Estimated by a model fitted to DFT

Ni2B(110)/WC(10-10) stack by ML-r2SCAN+rVV10 → interfacial work of separation 4.95 J m-2
Tl(0001) on MoO2(100) (tugarinovite structure) by ML-r2SCAN+rVV10 (remark: this method has passed no lab check, and failed one on pairs that react) → interfacial work of separation 0.74 J m-2
I4/mmm MoSi2(101) on Pm-3m CsPbBr3(100) by ML-r2SCAN+rVV10 (remark: this method failed a lab check: work of separation) → interfacial work of separation 0.72 J m-2
Mo5Si3(100)/FeNi3(100) stack by ML-r2SCAN+rVV10 → interfacial work of separation 5.16 J m-2
Ag(001)/B-terminated Ta2B(001) interface by ML-r2SCAN+rVV10 (remark: this method has passed no lab check, and failed one on pairs that react) → interfacial work of separation 2.72 J m-2
HfSi(110)/PdCu3(100) stack by ML-r2SCAN+rVV10 → interfacial work of separation 3.33 J m-2
PdSb2(110)/Cu(111) stack by ML-r2SCAN+rVV10 → interfacial work of separation 2.15 J m-2
Sr(111) on C(110) (diamond structure) by ML-r2SCAN+rVV10 (remark: this method failed its lab check) → interfacial work of separation 2.59 J m-2
Cu2SnTe3(010)/CuGaSe2(101) stack by ML-r2SCAN+rVV10 (remark: this method failed a lab check: work of separation) → interfacial work of separation 0.56 J m-2
TiTe2(0001)/AlAsO4(0001) stack by ML-r2SCAN+rVV10 (remark: this method failed a lab check: work of separation) → interfacial work of separation 0.26 J m-2
Pd(001)/ZrN(001) interface by ML-r2SCAN+rVV10 (remark: this method has passed no lab check, and failed one on pairs that react) → interfacial work of separation 3.55 J m-2
Nb3Te4(10-10)/ZrMo2(100) stack by ML-r2SCAN+rVV10 → interfacial work of separation 2.41 J m-2
LaNi2(100)/LiPb(11-20) stack by ML-r2SCAN+rVV10 → interfacial work of separation 1.61 J m-2
Pnma Ru4Si3(001) on P4/mmm MnPd(110) by ML-r2SCAN+rVV10 → interfacial work of separation 3.41 J m-2
CoGa3(100)/AlSb(110) stack by ML-r2SCAN+rVV10 (remark: this method failed a lab check: work of separation) → interfacial work of separation 1.41 J m-2
TiW(111) [bcc (111)]/NbIr(100) stack by ML-r2SCAN+rVV10 → interfacial work of separation 5.88 J m-2
TiN(100)/Co2MnAl(100) stack by ML-r2SCAN+rVV10 → interfacial work of separation 3.02 J m-2
Cmcm CaAg(001) on Fm-3m Pd(100) by ML-r2SCAN+rVV10 → interfacial work of separation 3.33 J m-2
Be(10-11)/NiAl(111) stack by ML-r2SCAN+rVV10 → interfacial work of separation 3.71 J m-2
Im-3m Ta(111) on P63/mmc PtSn(10-10) by ML-r2SCAN+rVV10 → interfacial work of separation 3.37 J m-2
R-3 Y6WO12(10-11) on P63mc BeO(11-20) by ML-r2SCAN+rVV10 → interfacial work of separation 1.37 J m-2
P21/m HfS3(001) on P42/mnm FeGa3(101) by ML-r2SCAN+rVV10 → interfacial work of separation 1.18 J m-2
Pm-3n V3Si(110) on I4/mmm Na2HgO2(110) by ML-r2SCAN+rVV10 (remark: this method failed a lab check: work of separation) → interfacial work of separation 3.59 J m-2
ThCl4(100)/hexagonal CdSe(0001)A stack by ML-r2SCAN+rVV10 → interfacial work of separation 0.45 J m-2
Pm-3m NbIr3(111) on Pm-3m ThTe(110) by ML-r2SCAN+rVV10 → interfacial work of separation 3.09 J m-2
BaI2(001)/La2GeI2(0001) stack by ML-r2SCAN+rVV10 → interfacial work of separation 0.16 J m-2
TiN(100)/TlBiS2(10-11) stack by ML-r2SCAN+rVV10 (remark: this method failed a lab check: work of separation) → interfacial work of separation 0.57 J m-2
Tm(10-10)/La2O2S(0001) stack by ML-r2SCAN+rVV10 (remark: this method failed a lab check: work of separation) → interfacial work of separation 1.68 J m-2
TaIr3(111)/ScPd3(111) stack by ML-r2SCAN+rVV10 → interfacial work of separation 4.94 J m-2
ZrN(100)/Be(10-11) stack by ML-r2SCAN+rVV10 → interfacial work of separation 2.06 J m-2
Hf2S(0001)/B6P(0001) stack by ML-r2SCAN+rVV10 (remark: this method failed a lab check: work of separation) → interfacial work of separation 4.47 J m-2
P21/c Ba3P14(010) on Fm-3m CaTe(100) by ML-r2SCAN+rVV10 → interfacial work of separation 0.29 J m-2